Read every value below as a machine-learned estimate of what the stated method would give, not as a calculation or measurement. Some random noise has been added.

For the C_Si substitutional defect in the interfacial region of GdSi2 (ThSi2 type)/Si(110) (remark: an idealized interface), the bulk-to-interface transfer energy (dopant energy at the best interface site minus that in the semiconductor) expected from estimated r2SCAN is -1.89 eV.
Density functional theory with estimated r2SCAN+rVV10 puts the relaxed work of separation (cost per unit area of detaching the film, with the impurity on the more favourable face) for the RuAl(110)/IrO2(110) (rutile structure) stack with S at an areal density of 1.7 nm^-2 between the layers (remark: this method has passed no lab check, and failed one on pairs that react) at 2.4 J/m2.
With the estimated HSE06 functional, the binding energy for SiGe (F-43m) containing one Al atom in place of a host Ge atom and B substituting for Ge as nearest neighbours (remark: all defects neutral) works out to about 0.2 eV.
Modelling Mo occupying one W site adjacent to substitutional Ag on the W site in bulk 2H-WSe2 with estimated HSE06, one finds that the association energy (energy released on pairing, with all species neutral) is about 0.59 eV.
When one S atom in an interstitial position directly beside the F-on-Si substitution in Si is treated with estimated HSE06, the neutral-pair binding energy is 4.0 eV.
